Surrogate-model predictions

Calculations on As_i migration in 3C-silicon carbide (q = +3) with surrogate HSE06 yield a migration barrier of 3.5 eV.

Calculations on C_i migration in tetragonal zirconium dioxide (q = +2) with ML-r2SCAN yield a migration barrier of 1.27 eV.

With surrogate HSE06, we obtain for Ag_i migration in polar orthorhombic hafnia (q = +2) a migration barrier of 1.8 eV.

Calculations on H_i migration in tetragonal STO (q = -1) with ML-r2SCAN yield a migration barrier of 0.88 eV.

With ML-r2SCAN, we obtain for vacancy-mediated Zr diffusion on the Zn sublattice in wurtzite zinc(II) oxide (q = -2) a migration barrier of 1.37 eV.

With surrogate HSE06, we obtain for Pt migration by the interstitial mechanism in Sc2O3 (space group Ia-3) (bixbyite, charge 0) a migration barrier of 1.52 eV.

With estimated r2SCAN, we obtain for S migration by the vacancy mechanism in ZnTe (space group F-43m) (zinc-blende, on Te's site, paired with a vacancy of Te, charge +2) a migration barrier of 1.43 eV.

With ML-estimated r2SCAN, we obtain for W_i migration in wurtzite beryllia (q = +2) a migration barrier of 2.19 eV.

With ML-predicted r2SCAN, we obtain for Pd_i migration in rutile germania (q = 0) a migration barrier of 0.43 eV.

Calculations on Ge migration by the interstitial mechanism in LiTaO3 (space group R3c) (rhombohedral, charge +2) with surrogate HSE06 yield a migration barrier of 1.57 eV.

Calculations on vacancy-mediated Al diffusion on the Si sublattice in fluorite-type cobalt disilicide with surrogate r2SCAN yield a migration barrier of 1.87 eV.

With ML-r2SCAN, we obtain for F migration by the interstitial mechanism in NiSi2 (space group Fm-3m) (fluorite-type) a migration barrier of 0.64 eV.